Properties predicted by machine learning for materials that may not exist (not simulated directly).

According to ML-r2SCAN, YHfSc2CrPb2 (space group Amm2) has a plasma frequency of 1.96 eV.
According to ML-r2SCAN, from the Fermi surface, ScPd3Sn (space group Cmcm) has an average plasma frequency of 4.42 eV.
At the ML-r2SCAN level, Zr2Pd2Ag (space group I4/mmm) shows a plasma frequency of 4.00 eV.
At the ML-r2SCAN level, Ni15Zn4Ga (space group P4/mmm) shows a plasma frequency of 4.60 eV.
According to ML-r2SCAN, Hf4NbIn3 (space group P4/mmm) has a plasma frequency of 3.47 eV.
At the ML-r2SCAN level, Al2PdAu3Zn4 (space group P-4m2) shows a plasma frequency of 6.66 eV.
At the ML-r2SCAN level, FrHgF5 (space group Imma) shows a plasma frequency of 1.41 eV.
According to ML-r2SCAN, Sc2MnZnC (space group P4/mmm) has a plasma frequency of 2.90 eV.
According to ML-r2SCAN, Ca6Mn2O (space group Fm-3m) has a plasma frequency of 2.45 eV.
At the ML-r2SCAN level, V2Pd8Si (space group Immm) shows a plasma frequency of 2.52 eV.
According to ML-r2SCAN+rVV10, Ca2CuSnS5 (space group Cmc2_1) has a plasma frequency of 1.76 eV.
According to ML-r2SCAN, SrLaAgSn (space group F-43m) has a plasma frequency of 2.20 eV.
According to ML-r2SCAN, IrMnNi6 (space group P4/mmm) has a plasma frequency of 4.95 eV.
At the ML-r2SCAN level, Ni5Rh4 (space group I4/mmm) shows a plasma frequency of 5.48 eV.
At the ML-r2SCAN level, Ta2MnFe3 (space group R-3m) shows a plasma frequency of 2.95 eV.
At the ML-r2SCAN level, Y2MgIn (space group Cmmm) shows a plasma frequency of 2.85 eV.